- (Sc2O3)0.338(SiO2)0.462(La2O3)0.138(Y2O3)0.062 glass: ML-r²SCAN (remark: a learned potential made the glass) formation energy -3.47 eV/atom
- amorphous As55Ta36Y9 oxide: ML-r²SCAN (remark: a learned potential made the glass) formation energy -2.45 eV/atom
- (Al2O3)0.25(SiO2)0.437(TiO2)0.312 glass: ML-r²SCAN (remark: a learned potential made the glass) formation energy -3.03 eV/atom
- amorphous Si97Mg3 oxynitride with 15% N: ML-r²SCAN (remark: a learned potential made the glass) formation energy -2.57 eV/atom
- Si0.63Sr0.21Mg0.16O1.397N0.155 glass: ML-r²SCAN (remark: a learned potential made the glass) formation energy -2.82 eV/atom
- amorphous Al38Ca37Si25 oxide: ML-r²SCAN (remark: a learned potential made the glass) formation energy -3.19 eV/atom
- (Y2O3)0.35(GeO2)0.571(La2O3)0.079 glass: ML-r²SCAN (remark: a learned potential made the glass) formation energy -3.07 eV/atom
- Ge17Sb7Te66S10 glass: ML-r2SCAN+D3 (remark: a learned potential made the glass) formation energy 0.02 eV/atom
- Ta7As12Se2S79 glass: ML-r2SCAN+D3 (remark: a learned potential made the glass) formation energy -0.09 eV/atom
- (SiO2)0.641(TiO2)0.21(Al2O3)0.105(MgO)0.044 glass: ML-r²SCAN (remark: a learned potential made the glass) formation energy -2.98 eV/atom
- (GeO2)0.857(Sc2O3)0.143 glass: ML-r²SCAN (remark: a learned potential made the glass) formation energy -2.40 eV/atom
- amorphous Ge15Sb34As21S30: ML-r2SCAN+D3 (remark: a learned potential made the glass) formation energy -0.04 eV/atom
- amorphous Ge38Se32Te30: ML-r2SCAN+D3 (remark: a learned potential made the glass) formation energy -0.05 eV/atom
- amorphous Si25Sb17Ge7Se51: ML-r2SCAN+D3 (remark: a learned potential made the glass) formation energy -0.20 eV/atom
- Ga13Si21Te39Se27 glass: ML-r2SCAN+D3 (remark: a learned potential made the glass) formation energy -0.21 eV/atom
- Si0.85Ta0.15O1.923N0.101 glass: ML-r²SCAN (remark: a learned potential made the glass) formation energy -2.79 eV/atom
- Si0.6Al0.4O1.243N0.371 glass: ML-r²SCAN (remark: a learned potential made the glass) formation energy -2.49 eV/atom
- amorphous Ge24Si4Se72: ML-r2SCAN+D3 (remark: a learned potential made the glass) formation energy -0.17 eV/atom
- La0.82Ge0.18O1.079N0.341 glass: ML-r²SCAN (remark: a learned potential made the glass) formation energy -2.67 eV/atom
- (SiO2)0.765(La2O3)0.235 glass: ML-r²SCAN (remark: a learned potential made the glass) formation energy -3.25 eV/atom
- Si0.76La0.24O1.298N0.388 glass: ML-r²SCAN (remark: a learned potential made the glass) formation energy -2.64 eV/atom
- (Ta2O5)0.277(La2O3)0.262(TeO2)0.462 glass: ML-r²SCAN (remark: a learned potential made the glass) formation energy -2.72 eV/atom
- (SiO2)0.701(Al2O3)0.234(Sc2O3)0.065 glass: ML-r²SCAN (remark: a learned potential made the glass) formation energy -3.05 eV/atom
- (Y2O3)0.326(SiO2)0.582(Al2O3)0.092 glass: ML-r²SCAN (remark: a learned potential made the glass) formation energy -3.37 eV/atom